# Values estimated by a neural network for real and hypothetical materials (not calculations)

Calculations on Pb2SMoO8 (I-4) with ML-r²SCAN+rVV10 yield an estimated minimum direct band gap of 2.88 eV. Calculations on Pb2Bi3NpYRb3Se12 (P-1, triclinic) with ML-r²SCAN+rVV10 shifted to the HSE06 gap yield a limiting efficiency of a 0.5-micrometre-thick solar cell based on the direct absorption spectrum of 21.7 %. With ML-r²SCAN, we obtain for Sn2Cu4S5 (R-3m, rhombohedral) a D(E_F) of 0.527 per eV per atom. Calculations on AlPt7Te2As2 (I4/mmm, tetragonal) with ML-r²SCAN yield an imaginary part of the dielectric constant due to interband transitions at 0.75 eV of 40.0.